Predictions of a model fitted to DFT (not calculations):

Task: estimate the ML-r2SCAN+rVV10 with HSE06 band edges result for Ir(111) on KTaO3(110) (cubic perovskite structure).
Answer: n-type SBH 0.14 eV

Task: estimate the ML-r2SCAN+rVV10 with HSE06 band edges result for TiAl(101) deposited on α-silicon nitride-structured Si₃N₄(0001).
Answer: n-type SBH 3.61 eV

Task: estimate the ML-r2SCAN+rVV10 with HSE06 band edges result for CoAl(110) deposited on LiGaO₂(010).
Answer: n-type SBH 1.30 eV

Task: estimate the ML-r2SCAN+rVV10 with HSE06 band edges result for Cd(0001) deposited on YF₃(010).
Answer: n-type SBH 3.36 eV

Task: estimate the ML-r2SCAN+rVV10 with HSE06 band edges result for Ir(001) deposited on AlN(112̄0).
Answer: n-type SBH 3.33 eV

Task: estimate the ML-r2SCAN+rVV10 with HSE06 band edges result for Zr(0001) on ZrO2-ended BaZrO3(001) (cubic perovskite structure).
Answer: n-type SBH 0.63 eV

Q: What does ML-r2SCAN+rVV10 with HSE06 band edges give for Pt(001) deposited on LaOBr(001)?
A: The n-type SBH is 2.08 eV.

Task: estimate the ML-r2SCAN+rVV10 with HSE06 band edges result for Cu(111) on La2SiO5(−101) (X1 oxyorthosilicate structure).
Answer: n-type SBH 2.84 eV